Rough figures, taken from calculations and perturbed at random.

At the approximate HSE06 hybrid DFT level, the pairing energy for neutral defects (energy released on pairing) for a nitrogen–vacancy defect pair (NP–VP) in cubic GaP (remark: N_P–v_P can rearrange into a lower defect; v_P can rearrange into a lower defect) is about 0.1 eV.
Checked the approximate HSE06 hybrid DFT pairing energy for neutral defects (energy released on pairing) for a rhenium–hydrogen defect pair (Re_W–Hᵢ) in 2H-WS₂ (P6₃/mmc) (remark: the donor level of Re_W is probably too deep) and got 1.21 eV.
The value we adopt for the approximate HSE06 hybrid DFT pairing energy for neutral defects (energy released on pairing) of a magnesium–fluorine defect pair (Mg_Zn–Fᵢ) in ZnGaInO₄ (P2/m, ordered alloy) (remark: Mg_Zn–F_i can rearrange into a lower defect; F_i can rearrange into a lower defect) is about 0.32 eV.
The approximate HSE06 hybrid DFT prediction for the pairing energy for neutral defects (energy released on pairing) of a molybdenum–tin defect pair (MoIn–SnIn) in cubic In₂O₃ is -0.9 eV.
Result for a boron–oxygen defect pair (BN–ON) in h-BN (P6₃/mmc), approximate HSE06 hybrid DFT level, pairing energy for neutral defects (energy released on pairing): 2.92 eV.
Approximate HSE06 hybrid DFT puts the pairing energy for neutral defects (energy released on pairing) for a niobium–vacancy defect pair (NbTi–VO) in antiferrodistortive TiSrO₃ (remark: sensitive to the host's soft mode; the perfect host can distort, which the reference lacks) at about -0.30 eV.
Next is an arsenic–oxygen defect pair (As_Si–Oᵢ) in zinc-blende SiGe (ordered alloy) (remark: As_Si–O_i(+1) can rearrange into a lower defect), where approximate HSE06 hybrid DFT puts the pairing energy for neutral defects (energy released on pairing) at about -0.31 eV.
The approximate HSE06 hybrid DFT functional places the pairing energy for neutral defects (energy released on pairing) for Sn on Ga's site next to Zn on Ga's site in wurtzite GaN (P63mc) at 3.62 eV.
Checked the approximate HSE06 hybrid DFT pairing energy for neutral defects (energy released on pairing) for an iron–hydrogen defect pair (Fe_Ga–Hᵢ) in α-GaN and got 2.0 eV.
Going by approximate HSE06 hybrid DFT, the pairing energy for neutral defects (energy released on pairing) for an aluminum–germanium defect pair (AlSi–GeSi) in alpha-quartz SiO₂ should be 0.45 eV.
With the approximate HSE06 hybrid DFT functional, the pairing energy for neutral defects (energy released on pairing) for F on N's site next to Sn on Ga's site in wurtzite GaN (P63mc) works out to about 1.48 eV.
Based on approximate HSE06 hybrid DFT, the pairing energy for neutral defects (energy released on pairing) for a calcium–zinc defect pair (CaGa–ZnGa) in β-Ga₂O₃ is estimated at about 0.09 eV.
